Estimates, from a fitted model

# ML-estimated shear modulus [gigapascals]; ML-estimated heat conductivity [W/(m K)]; ML-estimated indentation hardness [gigapascals]
Mg1.22Zn0.78Si0.49Sn0.5Bi0.01 | 39 3.36 4.11
In2Fe3Ge3O12 | 63 4.10 9.5
Ti0.1Zr0.9 | 36 14.3 2.02
CdI4 [#61] | 6.9 0.469 0.56
Pr2SrAl2O7 | 110 3.76 12.2
Y2ZnTiO6 | 77 2.56 9.9
K1.97Rb0.03Au3 [#71] | 14 27.4 0.99
Sc2Cr7 | 66 23.6 6.5
Ca0.6Zn0.4F2 | 28 2.72 2.13
Ti6GaPbC4 | 110 24.6 5.2
Yb6Mg3Co2Si7 | 51 4.77 6.1
BaS4SiSr | 19 0.97 2.34
NbN0.954O0.106 | 150 26.0 19.4
Zr3GeN2 | 110 14.7 5.1
SrIn | 16 17.4 0.81
TiZrFe | 35 12.7 6.1